ML estimates.

At the ML-r2SCAN+rVV10 with HSE06 band edges level, a tetragonal BiOBr (001)/trigonal CdAs2O6 (10-10) heterostructure shows a valence band offset ΔE_v (positive if lower in CdAs2O6) of 2.31 eV.
At the ML-r2SCAN+rVV10 level, triclinic TiTl2S5 [P-1] shows a bulk modulus K of 26.3 GPa.